Neural-network predictions (not first-principles results)

- Sn6NiRh4 [#121]: ML-r²SCAN C33 221 GPa
- Zr4Al2Fe3Co3Si4Ir2 [#129]: ML-r²SCAN C33 301 GPa